Properties predicted by machine learning for known or invented materials (not first-principles results):

With ML-vdW-DF-cx, we obtain for N2TeS2 in R-3m an estimated energy band gap of 0.35 eV.
With ML-r2SCAN, we obtain for In₂Tl₂Be₂SrO₇ in #149 (at T = 300 K) a κ_lat without phonon-isotope scattering of 1.81 W m-1 K-1.
Calculations on BeSiB₂N₄ in #121 with ML-r2SCAN yield a r2SCAN high-frequency relative permittivity of 4.58.
Calculations on monolayer Bi2Te3 on As(0001) with ML-r²SCAN+rVV10 yield a rigid work of separation of 0.28 J/m².
Calculations on the InAsP (P content 62.5%)/InAs interface grown on In₀.₈₇₅Ga₀.₁₂₅Sb(001) with ML-HSE06 + SOC (remark: this method failed a lab check) yield a valence-band edge of InAs₀.₃₇₅P₀.₆₂₅ above that of InAs of -0.09 eV.
With ML-r2SCAN, we obtain for the (112̄0) facet of AlAgSiO₄ in #161 an E_surf of 1.18 J/m².
With ML-r²SCAN+rVV10, we obtain for La₂GeI₂(0001) covered by ScPdSb(100) (remark: this method failed a lab check) a work of separation of 0.49 J/m².
Calculations on the 1L PbI₂/Pb(100) interface with ML-r²SCAN+rVV10 yield a rigid work of separation of 0.22 J/m².
With ML-r2SCAN, we obtain for NbAl3 on AlP(110) an interfacial energy γ of 1.45 J/m².
Calculations on Cd₃(C₄O₄)₂(OH)₂ in #12 with ML-r²SCAN+rVV10 yield an average electron effective mass of 2.71 m₀.
With ML-r²SCAN+rVV10, we obtain for non-crystalline silicon zirconium calcium zinc oxide (Si₀.₄₈Zr₀.₂₇Ca₀.₁₃Zn₀.₁₂O₁.₇₅) (remark: a learned potential made the glass) a mass per unit volume of 3.55 g/cm³.
Calculations on Ni₂ZnTi₆Po₁₂ in #215 with ML-r2SCAN yield a B_0 of 45.6 GPa.
With ML-r²SCAN with HSE06 band edges, we obtain for a molybdenum self-interstitial (Moᵢ) in MoS₃ (molybdenum trisulfide) in #40 (growth conditions most conducive to defect formation) (remark: further charges may be stable) a formation energy ΔE_f with the Fermi level at the center of the bandgap of 3.18 eV.
Calculations on the (221) facet of Au₃Al₅ in #65 with ML-RPBE yield a DFT (RPBE) adsorption energy for H* of -0.10 eV.
With ML-r2SCAN, we obtain for a neutral vacant copper site (VCu) in MoCuS₄ in #13 (Cu-rich) a defect formation enthalpy ΔH_f of 1.37 eV.
With ML-r2SCAN, we obtain for one iridium and one nickel atom with their lattice sites swapped in Ir₂NiSe₄ in #227 (charge: 0) an E_f (close antisite pair) of 0.69 eV.
Calculations on SnLaKS₄ in #11 with ML-HSE06 yield an estimated energy band gap of 2.97 eV.
With ML-r2SCAN, we obtain for crystalline Mo₃Ti on top of ZrO₂ (remark: a learned potential made the glass) an unrelaxed work of adhesion of 3.19 J/m².
With ML-GW (G0W0@r²SCAN), we obtain for Sb₆Te₁₃ in #164 an estimated energy band gap of 0.33 eV.
Calculations on Li(110) on Hf-ended SrHfO3(101) (orthorhombic perovskite structure) with ML-r²SCAN+rVV10 (remark: this method failed a lab check) yield a work of separation of 1.24 J/m².
Calculations on KNb2O4 in Pmmn with ML-HSE06 yield an estimated energy band gap of 0.03 eV.
With ML-r²SCAN+rVV10, we obtain for MnS (2L) (remark: this method failed a lab check) a work of separation of 0.381 J/m².
With ML-r²SCAN+rVV10, we obtain for amorphous C39Ta37B20N4 at 2.765 g/cm³ (remark: a learned potential made the glass) an E of 362 GPa.
Calculations on Cl on O's site in Pr4GeO8 in Pnma (in the growth that favours it most) with ML-r²SCAN with HSE06 band edges (remark: further charges may be stable) yield a formation energy ΔE_f with the Fermi level at the center of the bandgap of 1.51 eV.
Calculations on Li(110)/corundum-type Ga₂O₃(112̄0) with ML-r²SCAN+rVV10 (remark: this method failed a lab check) yield a work of separation of 2.37 J/m².
With ML-r2SCAN, we obtain for BeSn on amorphous SiO2 (remark: a learned potential made the glass) an unrelaxed work of adhesion of 0.40 J/m².
Calculations on Re₂FeScY₂ in #47 with ML-r²SCAN, quasi-harmonic to first order yield a mean linear thermal expansion coefficient at 300 K from r2SCAN of 7.3 ppm/°C.
With ML-r²SCAN+rVV10, we obtain for Cu₈GeSi₃O₁₆ in #21 an estimated energy band gap of 1.18 eV.
Calculations on the (001) surface of Hf2CuGe2 in P-1 with ML-r2SCAN yield an E_surf of 1.57 J/m².
Calculations on C30H34P2S2 in P1 with ML-HSE06 yield an estimated energy band gap of 4.14 eV.
With ML-r²SCAN with HSE06 band edges, we obtain for a zinc-on-indium substitution (ZnIn) in In₂O₃ (indium(III) oxide) in #167 (growth conditions most conducive to defect formation) (remark: further charges may be stable) a formation energy ΔE_f with the Fermi level at the center of the bandgap of 1.91 eV.
Calculations on GaN/Mg0.25Cd0.0625Zn0.6875O on GaN(10−10) with ML-HSE06 + SOC (remark: this method failed a lab check) yield a valence-band edge of GaN above that of Mg₀.₂₅Cd₀.₀₆₂₅Zn₀.₆₈₇₅O of 0.15 eV.